Surrogate-model predictions

Formula, Symmetry, Case, Functional, Remark, Result
beta-Si3N4, P63/m, Be replacing a Si atom next to Be on the Si site, ML-predicted HSE06, -, binding energy (positive if they attract) (Fermi level at the valence band's top) 1.28 eV
bulk 2H-MoS2, -, Re on Mo's site next to Sr on Mo's site, ML-HSE06, -, binding energy (positive if they attract) (Re_Mo(+1) + Sr_Mo(-2) → Re_Mo–Sr_Mo(-1)) 0.98 eV
β-Ga2O3, -, I on O's site next to Ta on Ga's site, estimated HSE06, -, binding energy of the neutral pair 0.21 eV
zinc-blende SiC, -, one Y atom in place of a host C atom directly beside substitutional S on the Si site, ML-HSE06, -, binding energy (positive if they attract) (between neutral defects) 2.8 eV
zinc-blende InP, -, nearest-neighbour configuration of one F atom in place of a host P atom and Sb at a site normally held by In, ML-estimated HSE06, shallow levels aren't counted, energy of the +2/+1 transition above the valence band top 0.86 eV
zinc-blende ZnS, -, Br in interstitial configuration in the +1 charge state, estimated r2SCAN, -, migration enthalpy 0.66 eV
alpha-Al2O3, R-3c, C at an Al site paired with Nb substituting for Al, ML-estimated HSE06, shallow levels aren't counted, energy of the -2/-3 transition below the conduction band bottom 2.11 eV
monoclinic HfO2, P21/c, S_O-Y_Hf complex, estimated HSE06, -, fixed-charge binding energy for S_O(+6) + Y_Hf(-1) → S_O–Y_Hf(+5) 1.65 eV
rhombohedral LiTaO3, -, N in interstitial configuration carrying total charge -1, ML-estimated HSE06, -, migration enthalpy 1.09 eV
wurtzite GaN, -, Sn on the Ga sublattice paired with F substituting for N at nearest-neighbour distance, surrogate HSE06, -, association energy for F_N(0) + Sn_Ga(+1) → F_N–Sn_Ga(+1) 1.11 eV
ZrO2, -, "Sb_int, q = +5, tetragonal", ML-HSE06, -, hopping barrier for long-range diffusion 2.87 eV
cubic In2O3, -, complex of W in place of one In atom and substitutional Y on the In sublattice, ML-HSE06, -, binding energy (positive if they attract) (between neutral defects) 0.1 eV
Y2O3, Ia-3, "Co migration by the interstitial mechanism, bixbyite, charge 0", ML-predicted HSE06, -, migration enthalpy 0.85 eV
"Hf0.5Zr0.5O2 in hafnia's polar orthorhombic form, with Hf and Zr in alternate (001) planes", -, nearest-neighbor pair of a S_O substitution and carbon substituting for oxygen, ML-HSE06, -, binding energy (attraction positive) for C_O(+1) + S_O(0) → C_O–S_O(+1) 1.58 eV
SnO2, -, "mobile interstitial H in charge state -1, rutile", ML-r2SCAN, -, rate-limiting migration barrier 0.58 eV
ZnTe, F-43m, "I interstitial with charge +1, zinc-blende", surrogate r2SCAN, -, activation energy for migration 0.8 eV
silicon, -, substitutional Au on the Si sublattice next to F in place of one Si atom, ML-HSE06, -, binding energy with pair and constituents neutral 2.39 eV
wurtzite AlN, -, Te on N's site next to Zr on Al's site, estimated HSE06, shallow levels aren't counted, +2/+1 thermodynamic level (from VBM) 3.63 eV
C, Fd-3m, interstitial C atom with a single O atom replacing C as its nearest neighbour, ML-estimated HSE06, shallow levels aren't counted, transition level below conduction band (+1/0) 3.97 eV
YOF, R-3m, "interstitial manganese diffusion, rhombohedral, charge +1", ML-predicted r2SCAN, -, energy barrier for diffusion (excluding formation) 1.95 eV
zinc-blende GaAs, -, Al on Ga's site next to a vacancy of Ga, ML-HSE06, -, pair binding energy at total charge -1 0.06 eV
c-BN, -, one Zr atom in place of a host B atom directly beside a single Hf atom replacing B, estimated HSE06, shallow levels aren't counted, transition level above valence band (+1/0) 4.06 eV
quartz-type GeO2, -, one Ta atom in place of a host Ge atom adjacent to the Zn_Ge substitutional defect, estimated HSE06, -, fixed-charge binding energy (q = -1) 1.78 eV
wurtzite BeO, -, diffusing Ru interstitials in charge state 0, estimated HSE06, -, rate-limiting migration barrier 1.01 eV
cubic BAs, -, 1NN complex of a single Zn atom replacing B with W occupying one B site, estimated HSE06, shallow levels aren't counted, transition level for +2/+1 relative to the VBM 0.62 eV
sinoite (Si2N2O), -, B in place of one Si atom paired with Hf substituting for Si, ML-predicted HSE06, shallow levels aren't counted, ε(+1/0) above the valence band maximum 0.35 eV
hafnon (HfSiO4), -, complex of C in place of one Si atom and an O vacancy, ML-HSE06, -, binding energy (attraction positive) for C_Si(0) + v_O(+2) → C_Si–v_O(+2) 2.3 eV
fluorite CeO2, -, P_Ce-Si_Ce complex, ML-predicted HSE06, -, reaction energy gain for P_Ce(-1) + Si_Ce(0) → P_Ce–Si_Ce(-1) 0.63 eV
zinc-blende GaSb, -, "extra, interstitial F atom beside a Se_Sb substitution", ML-predicted HSE06, -, binding energy for Se_Sb(+1) + F_i(-1) → Se_Sb–F_i(0) 0.46 eV
zinc-blende GaP, -, interstitial Pd atom with charge +2, ML-predicted HSE06, -, long-range migration barrier 0.87 eV
ZnO, -, "Ti interstitial in charge state +4, wurtzite", surrogate r2SCAN, -, migration enthalpy 1.5 eV
α-quartz SiO2, -, oxygen interstitial beside nitrogen at an oxygen site, ML-HSE06, -, "energy lowering upon pairing, N_O(0) + O_i(0) → N_O–O_i(0) 2.02 eV"